Machine-learning estimates for materials that may not exist.

orthorhombic barium sulphate (BaSO₄) (Cmcm)
functional: ML-r2SCAN
electron band mass: 0.52 m₀